About these data: all values are estimated by a machine-learned model of the named method and are neither calculated nor measured. Some random noise has been added.

Density functional theory with ML-r2SCAN+rVV10 puts the relaxed work of separation for the Sn(100)/lithium niobate-structured LiTaO3(10-10) boundary decorated with N at 3.6 atoms per nm² (remark: this method failed a lab check: a work of adhesion's change between two substrates) at 0.76 J m⁻².
Question: For the N(i)–Li(i) pair in θ-Al2O3 (C2/m), what is the binding energy (positive if they attract) (between neutral defects) in ML-DFT-HSE06? Answer: 3.8 eV.
ML-DFT-HSE06 | a C–H defect pair (C(Ge)–H(Ge)) in diamond-cubic germanium (Fd-3m) | binding energy (positive if they attract) (between neutral defects) | 0.7 eV
At the ML-DFT-r2SCAN level, the film-substrate work of separation (including relaxation, with the impurity remaining on the surface where it is more stable) for an overlayer of Ta(110) on Co2Si-structured Ni2Si(100) with 2.6 H atoms per square nanometre at the buried interface (remark: not checked against measurements) is 3.7 J m⁻².
The short answer is that the ML-r2SCAN+rVV10 relaxed adhesion energy (work per area to split the interface, minimized over which surface keeps the impurity) for Cr(110) bonded to rock salt-structured VN(110) with 11.3 atoms/nm² of H in between (remark: this method has passed no lab check, and failed one on pairs that react) is 2.5 J m⁻².
Property: interface segregation energy (referenced to the dopant inside the semiconductor, negative if the best interface site attracts it); system: an interstitial Mn atom at the boundary between Si(001) and a film of EuSi2 (ThSi2 type) (remark: an idealized interface); ML-DFT-r2SCAN value: -2.5 eV.
Density functional theory with ML-DFT-HSE06 puts the neutral-pair binding energy for As substituting for S immediately neighbouring the P-on-Mo substitution in ML MoS2 at about 0.94 eV.
The ML-DFT-r2SCAN number for the bulk-to-interface transfer energy (dopant energy at the best interface site minus that in the semiconductor) of N at an interstitial site at the Ge(111) face beneath a layer of Pd2Ge (remark: an idealized interface) is -1.1 eV.
The ML-r2SCAN+rVV10 functional places the work of separation (relaxed, with the impurity staying on whichever surface gives the lower energy) for In(101) deposited over 3.3e14 H atoms per square centimetre on Ta-terminated ε-Fe2N-structured Ta2N(0001) (remark: this method has passed no lab check, and failed one on pairs that react) at about 2.5 J m⁻².
Going by ML-DFT-HSE06, the binding energy (positive if they attract) (between neutral defects) for As on O's site next to Li on Hf's site in monoclinic HfO2 (P21/c) should be 4.8 eV.
